Machine-learning estimates, not calculations

C2/m CoGe(100) on P63/mmc Cr2AlC(0001) / estimated r2SCAN+rVV10 / work of separation 4.3 J/m²
fluorite-type nickel disilicide (111) on WC-type zirconium monotelluride (11-20) / estimated r2SCAN+rVV10 / work of separation 1.91 J/m²
η′-Cu$_6$Sn$_5$(100) on cubic LaPd$_3$(110) / estimated r2SCAN+rVV10 / work of separation 2.81 J/m²
hexagonal PtSn(10-10) on perovskite SrBiO$_3$(011) / estimated r2SCAN+rVV10 (remark: this method failed a lab check: work of separation) / work of separation 1.39 J/m²
cubic ZrRu(111) on fcc rhodium(111) / estimated r2SCAN+rVV10 / work of separation 4.62 J/m²
I41/a BaWO4(101) on Pc Ag2ZnSiO4(010) / estimated r2SCAN+rVV10 / work of separation 0.84 J/m²
R-3m MgCN2(01-12) on P63mc AlN(11-20) / estimated r2SCAN+rVV10 / work of separation 0.7 J/m²
Pm-3n V3Sn(110) on Pm-3n Mo3Si(110) / estimated r2SCAN+rVV10 / work of separation 6.79 J/m²
trigonal Co$_2$AlSi$_2$(01-11) on rhombohedral RbLaO$_2$(10-14) / estimated r2SCAN+rVV10 (remark: this method failed a lab check: work of separation) / work of separation 0.51 J/m²
I4/mmm HfH2(101) on P63/mmc Ru2B3(10-11) / estimated r2SCAN+rVV10 / work of separation 3.63 J/m²
MAX-phase Ti$_2$GaN(0001) on trigonal discandium carbide (0001) / estimated r2SCAN+rVV10 / work of separation 3.44 J/m²
Cmcm HfSi2(010) on P42/mnm SnO2(100) / estimated r2SCAN+rVV10 (remark: this method failed a lab check: work of separation) / work of separation 3.44 J/m²
C15 ScNi$_2$(100) on tetragonal niobium arsenide (001) / estimated r2SCAN+rVV10 / work of separation 4.48 J/m²
hexagonal molybdenum monocarbide (11-20) on cubic SrTl(110) / estimated r2SCAN+rVV10 / work of separation 2.06 J/m²
tetragonal silver indium sulfide (101) on rhombohedral Sb$_2$TeSe$_2$(0001) / estimated r2SCAN+rVV10 / work of separation 0.29 J/m²
tetragonal titanium hydride (101) on stannite Cu$_2$CdSnTe$_4$(101) / estimated r2SCAN+rVV10 (remark: this method failed a lab check: work of separation) / work of separation 1.22 J/m²
film of iron(110) on tungsten dioxide (111) (tugarinovite structure) / estimated r2SCAN+rVV10 (remark: this method has passed no lab check, and failed one on pairs that react) / work of separation 2.58 J/m²
fcc cobalt(100) on rhombohedral Ti$_5$Al$_2$C$_3$(0001) / estimated r2SCAN+rVV10 / work of separation 4.84 J/m²
P-62m TaN(11-20) on Im-3m Nb(100) / estimated r2SCAN+rVV10 / work of separation 3.91 J/m²
Pnma Pt3Ge2(001) on Fm-3m ThN(111) / estimated r2SCAN+rVV10 / work of separation 3.36 J/m²
cubic ZrIr$_3$(111) on cubic Mo$_3$Ge(110) / estimated r2SCAN+rVV10 / work of separation 4.71 J/m²
β′-TaRu(110) on hexagonal rhenium(0001) / estimated r2SCAN+rVV10 / work of separation 5.35 J/m²
B2 TiTc(110) on orthorhombic Nb$_2$B$_3$(010) / estimated r2SCAN+rVV10 / work of separation 4.4 J/m²
tetragonal hafnium oxide (100) on scheelite calcium tungstate (001) / estimated r2SCAN+rVV10 / work of separation 0.86 J/m²